1. TiN (001) on top of YVO4 (110): ML-r²SCAN+rVV10 with HSE06 band edges electron barrier height 0.21 eV
2. titanium (space group P63/mmc, #194), dilute-limit Sn incorporation: ML-r2SCAN meta-GGA ΔH_sol (elemental solute reference) -1.10 eV
3. Mg2SbN3 (space group Cmc21, #36), germanium dopant on a magnesium site (Ge_Mg): ML-HSE06 hybrid DFT (remark: further charges may be stable) (+/0) donor level above the valence band 2.51 eV
4. radium chromium niobium oxide (Ra2CrNbO6) (space group Fm-3m, #225), (211) facet, from the bulk band edges: ML-HSE06 hybrid DFT ionization potential 5.97 eV
5. terbium gallium garnet (Tb3Ga5O12): ML-HSE06 hybrid DFT (remark: 4f levels left out) estimated band gap 5.29 eV
6. amorphous As29Ge5Sb12Te54: ML-r²SCAN+D3 (remark: a learned potential made the glass) estimated bandgap energy with band tails omitted 1.00 eV
7. Si0.6Hf0.4O1.22N0.52–GaN interface: ML-r²SCAN with hybrid band edges (remark: a learned potential made the glass; this method failed a lab check) electron tunneling barrier 2.41 eV
8. gallium aluminum phosphide (GaAlP2) (space group R3m, #160), silicon dopant on a gallium site (Si_Ga): ML-HSE06 hybrid DFT (remark: further charges may be stable) (+/0) donor level above the valence band 2.23 eV
9. lithium strontium protactinium chloride (Li2SrPaCl8) (space group Cmmm, #65): ML-HSE06 hybrid DFT estimated band gap 3.33 eV
10. Ru(0001) on Ta-ended Ta2B(001) (CuAl2 structure): ML-r²SCAN+rVV10 (remark: this method failed a lab check) interfacial work of separation 5.88 J m⁻²
11. monolayer ZrS3 on CoSi2(111): ML-r²SCAN+rVV10 with HSE06 band edges (remark: this method failed a lab check) electron barrier height 0.39 eV
12. hafnium oxysulfide (space group P213, #198), temperature: 300: ML-r2SCAN meta-GGA κL (avg., isotopically pure, 300 K, r2SCAN-BTE) 9.5 W m-1 K-1